Machine-learning estimates, not calculations

At the ML-estimated r²SCAN+rVV10 level, Pd3Sn (100) on top of Ti2AlC (0001) shows a work of separation per unit area of 4.8 J/m^2. According to ML-estimated r²SCAN+rVV10, TaNi2 (001) on top of tetragonal BaTiO3 (100) (remark: this method failed a lab check: work of separation) has a work of separation per unit area of 2.2 J/m^2. At the ML-estimated r²SCAN+rVV10 level, δ-NbN (100) on top of BAsO4 (100) (remark: this method failed a lab check: work of separation) shows a work of separation per unit area of 1.1 J/m^2. According to ML-estimated r²SCAN+rVV10, AlB2 (0001) on top of HfB12 (111) has a work of separation per unit area of 4.9 J/m^2. At the ML-estimated r²SCAN+rVV10 level, Co2Si (001) on top of ScS (100) shows a work of separation per unit area of 2.5 J/m^2. At the ML-estimated r²SCAN+rVV10 level, Hf3Al3C5 (0001) on top of TiO2 (112) [I4_1/amd] (remark: this method failed a lab check: work of separation) shows a work of separation per unit area of 2.6 J/m^2. According to ML-estimated r²SCAN+rVV10, Pt (111) bonded to FeSi-structured CoSi (110) (remark: this method has passed no lab check, and failed one on pairs that react) has an interface separation energy of 4 J/m^2. According to ML-estimated r²SCAN+rVV10, HoTl (100) on top of Pb2ZrTiO6 (110) [perovskite (100)] (remark: this method failed a lab check: work of separation) has a work of separation per unit area of 3.1 J/m^2.